Please note that all values here are machine-learned estimates of the indicated method's results, not actual calculations or measurements. Some random noise has been added.

In the estimated HSE06 description of substitutional Ta on the Ge site and P substituting for Ge in adjacent positions in the SiGe lattice, the complex binding energy (sum of the two neutral formation energies minus that of the neutral pair) is about 0.8 eV.
For interstitial Cu where Cr meets SiGe(001) (remark: an idealized interface), estimated r2SCAN gives the segregation energy (best interface site versus semiconductor bulk, negative values favour pile-up) as -1.4 eV.
The predicted interstitial trapping energy for silicon containing interstitial H attached to a complex of one vacancy and one Ga on adjoining lattice sites (remark: all defects neutral), using estimated HSE06, is 2.4 eV.
The estimated HSE06 prediction for the interstitial trapping energy of one Zn atom in an interstitial position trapped by the vacancy-centred In2V cluster in silicon (remark: all defects neutral) is about 3.01 eV.
The interface segregation energy (lowest-energy interface site minus semiconductor bulk site) that estimated r2SCAN assigns to the Sb-on-Si substitution at an interface site in the Hf/Si(001) stack (remark: an idealized interface) is -0.77 eV.
The entry for a dopant-vacancy complex of composition B2Mg2V in Si (Fd-3m) records the estimated HSE06 overall cluster binding energy (all species neutral, positive when more stable than the fully separated parts) as about 4.4 eV.
Estimated HSE06 pairing energy (isolated neutral defects minus neutral pair, positive if bound) for a complex of Cd occupying one Si site and the Ru interstitial at nearest-neighbour separation in SiGe: 1.82 eV.
